Q: What does ML-r2SCAN+U give for Ca and Ni on each other's sites in Ca7NiO8 (P4/mmm) (charge: 0)?
A: The antisite pair formation energy (nearby sites) is 0.4 eV.

Task: estimate the ML-r2SCAN result for Al and Mn on each other's sites in Mn5Al3 (Pbam) (charge: 0).
Answer: antisite pair formation energy (nearby sites) 0.2 eV

Task: estimate the ML-r2SCAN result for Cd and Hg on each other's sites in Hg2CdZnS4 (I-42m) (charge: 0).
Answer: antisite pair formation energy (nearby sites) -0.1 eV

Q: What does ML-r2SCAN give for Y and Ag on each other's sites in YAg7Al5 (Imm2) (charge: 0)?
A: The antisite pair formation energy (nearby sites) is 1.7 eV.

Task: estimate the ML-r2SCAN result for Nb and Y on each other's sites in YNb3O6 (P6322) (charge: 0).
Answer: antisite pair formation energy (nearby sites) 5.1 eV

Task: estimate the ML-r2SCAN result for In and Rh on each other's sites in Rh5In4Al (C2/m) (charge: 0).
Answer: antisite pair formation energy (nearby sites) 2.4 eV

Q: What does ML-r2SCAN give for In and Eu on each other's sites in EuInO3 (Pnma) (charge: 0)?
A: The antisite pair formation energy (nearby sites) is 1.7 eV.

Task: estimate the ML-r2SCAN result for Rh and La on each other's sites in LaRhOSe2 (Aem2) (charge: 0).
Answer: antisite pair formation energy (nearby sites) 5.0 eV

Task: estimate the ML-r2SCAN result for Cr and Si on each other's sites in ZrCrSi2 (Pbam) (charge: 0).
Answer: antisite pair formation energy (nearby sites) 2.0 eV

Task: estimate the ML-r2SCAN result for Ba and Te on each other's sites in BaLa2Te4 (Cmcm) (charge: 0).
Answer: antisite pair formation energy (nearby sites) 5.0 eV

Task: estimate the ML-r2SCAN+rVV10 result for Ti and Se on each other's sites in CuTiSe2 (P3m1) (charge: 0).
Answer: antisite pair formation energy (nearby sites) 5.4 eV

Task: estimate the ML-r2SCAN result for C and Pr on each other's sites in Pr6Mg23C (Fm-3m) (charge: 0).
Answer: antisite pair formation energy (nearby sites) 4.2 eV

Q: What does ML-r2SCAN give for Sr and Cu on each other's sites in SrCuScTe3 (Pnma) (charge: 0)?
A: The antisite pair formation energy (nearby sites) is 3.6 eV.

Task: estimate the ML-r2SCAN result for Hf and Ge on each other's sites in HfSn2GeO8 (Cm) (charge: 0).
Answer: antisite pair formation energy (nearby sites) -0.3 eV

Task: estimate the ML-r2SCAN result for Rh and La on each other's sites in La4Rh3Se (R-3m) (charge: 0).
Answer: antisite pair formation energy (nearby sites) 4.2 eV

Q: What does ML-r2SCAN give for Ga and Ti on each other's sites in Ti4In3Ga (P4/mmm) (charge: 0)?
A: The antisite pair formation energy (nearby sites) is 1.2 eV.

Task: estimate the ML-r2SCAN result for Co and Cr on each other's sites in Co3CrN (Pm-3m) (charge: 0).
Answer: antisite pair formation energy (nearby sites) 0.8 eV

Q: What does ML-r2SCAN give for Rh and Zn on each other's sites in La2Rh3ZnSi4 (P-4m2) (charge: 0)?
A: The antisite pair formation energy (nearby sites) is -0.2 eV.

Task: estimate the ML-r2SCAN result for K and Mo on each other's sites in KBaNbMoO6 (Immm) (charge: 0).
Answer: antisite pair formation energy (nearby sites) 4.8 eV

Task: estimate the ML-r2SCAN result for Ta and O on each other's sites in MgTa2Cu2O9 (C2/m) (charge: 0).
Answer: antisite pair formation energy (nearby sites) 7.8 eV

Task: estimate the ML-r2SCAN+rVV10 result for Ti and Zr on each other's sites in ZrTiSe4 (C2/m) (charge: 0).
Answer: antisite pair formation energy (nearby sites) 0.0 eV

Task: estimate the ML-r2SCAN result for Pd and Ga on each other's sites in LaPdGa (P63mc) (charge: 0).
Answer: antisite pair formation energy (nearby sites) 0.6 eV

Q: What does ML-r2SCAN give for Ru and Rh on each other's sites in Ni2Ru2Rh (C2/m) (charge: 0)?
A: The antisite pair formation energy (nearby sites) is -0.2 eV.

Q: What does ML-r2SCAN give for Sc and Ge on each other's sites in cubic pyrochlore Sc2Ge2O7 (charge: 0)?
A: The antisite pair formation energy (nearby sites) is 3.1 eV.

Q: What does ML-r2SCAN give for Pt and Pd on each other's sites in ZrPdPt4 (Cmcm) (charge: 0)?
A: The antisite pair formation energy (nearby sites) is 0.1 eV.

Q: What does ML-r2SCAN give for Mg and Zr on each other's sites in Mg2ZrO4 (Imma) (charge: 0)?
A: The antisite pair formation energy (nearby sites) is 0.6 eV.

Task: estimate the ML-r2SCAN result for Ta and C on each other's sites in HfTa3GaRe2C4 (C2/c) (charge: 0).
Answer: antisite pair formation energy (nearby sites) 7.0 eV

Q: What does ML-r2SCAN give for Ru and Si on each other's sites in Y3Ru4Si12 (Cmce) (charge: 0)?
A: The antisite pair formation energy (nearby sites) is 2.5 eV.

Task: estimate the ML-r2SCAN result for Ti and W on each other's sites in Ti3W5Co2 (P4/mmm) (charge: 0).
Answer: antisite pair formation energy (nearby sites) -0.2 eV

Task: estimate the ML-r2SCAN result for Pt and Fe on each other's sites in FePt2 (Immm) (charge: 0).
Answer: antisite pair formation energy (nearby sites) 0.6 eV

Q: What does ML-r2SCAN give for Pd and V on each other's sites in V2Pd (I4/mcm) (charge: 0)?
A: The antisite pair formation energy (nearby sites) is 0.5 eV.

Q: What does ML-r2SCAN give for Ag and Pd on each other's sites in Sc4PdAg3 (P4/mmm) (charge: 0)?
A: The antisite pair formation energy (nearby sites) is 0.0 eV.